A fitted model's guesses for materials that may not exist (not simulated directly).

According to ML-r2SCAN+rVV10, hexagonal K2Se2Ta (P6_3/mmc) has a maximum plasma frequency of 3.0 eV.

At the ML-DFT (r2SCAN) level, trigonal Cs3F9KPb2 (P-3m1) shows a maximum plasma frequency of 0.9 eV.

According to ML-DFT (r2SCAN), tetragonal BiCuPt6 (P4/mmm) has a maximum plasma frequency of 4.0 eV.

At the ML-DFT (r2SCAN) level, Ba2Ga2Ge2As (C2/m) shows a maximum plasma frequency of 4.1 eV.

According to ML-DFT (r2SCAN), tetragonal ordered Zr0.5Hf0.5Li (P4/mmm) has a maximum plasma frequency of 3.8 eV.

According to ML-r2SCAN+rVV10, trigonal Ba2P3Te3 (P3m1) has a maximum plasma frequency of 3.1 eV.

At the ML-DFT (r2SCAN) level, orthorhombic Ca2Ni (Pnma) shows a maximum plasma frequency of 2.7 eV.

At the ML-DFT (r2SCAN) level, trigonal ordered Ba0.25Ca0.75Y2 (P-31m) shows a maximum plasma frequency of 1.8 eV.

At the ML-DFT (r2SCAN) level, tetragonal BCMnSc (P4/nmm) shows a maximum plasma frequency of 3.4 eV.

According to ML-DFT (r2SCAN), Co3RhGa4 (I4/mmm) has a maximum plasma frequency of 4.8 eV.

According to ML-DFT (r2SCAN), SrPd6Si6 (Ibam) has a maximum plasma frequency of 3.6 eV.

At the ML-DFT (r2SCAN) level, orthorhombic Ge3Mn2RuY3 (Amm2) shows a maximum plasma frequency of 2.7 eV.

According to ML-DFT (r2SCAN), Ti6InGe9CN2 (I4mm) has a maximum plasma frequency of 3.6 eV.

At the ML-DFT (r2SCAN) level, orthorhombic B3Si2Te8 (Pmmn) shows a maximum plasma frequency of 2.8 eV.

At the ML-DFT (r2SCAN) level, monoclinic AsCoSc2 (P2_1/m) shows a maximum plasma frequency of 1.9 eV.

According to ML-DFT (r2SCAN), tetragonal Ga3Ni4Zr (I4/mmm) has a maximum plasma frequency of 5.4 eV.

According to ML-DFT (r2SCAN), Ni3Pd3Fe2 (Immm) has a maximum plasma frequency of 6.0 eV.

At the ML-DFT (r2SCAN) level, MnNi2Rb2 (P4/nmm) shows a maximum plasma frequency of 2.9 eV.

At the ML-DFT (r2SCAN) level, hexagonal Hf3IrPt2Sn3 (P-62m) shows a maximum plasma frequency of 3.8 eV.

At the ML-DFT (r2SCAN) level, hexagonal As5Ca6Hf (P6_3/mcm) shows a maximum plasma frequency of 2.1 eV.

According to ML-DFT (r2SCAN), tetragonal Al3Ni2Rh (P4/mmm) has a maximum plasma frequency of 5.9 eV.

According to ML-DFT (r2SCAN), tetragonal Mn3Pt12Se (P4/mmm) has a maximum plasma frequency of 4.3 eV.

According to ML-DFT (r2SCAN), rhombohedral Ba6CuPd (R-3) has a maximum plasma frequency of 1.9 eV.

According to ML-DFT (r2SCAN), tetragonal BaGeRh2Sn (I-4m2) has a maximum plasma frequency of 4.6 eV.